Surrogate-model predictions

surrogate r²SCAN+rVV10 run on cubic SrHg (111) on top of orthorhombic BaPd (010) finished: work of separation = 1.04 J/m²
surrogate r²SCAN+rVV10 run on orthorhombic Hf3AlN (001) on top of tetragonal Sn (101) finished: work of separation = 2.5 J/m²